Approximate values from a learned model for possibly hypothetical materials (not simulated directly):

[ML-r²SCAN] gallium chromium oxide GaCr2O7 [P21]: B/G ratio = 1.35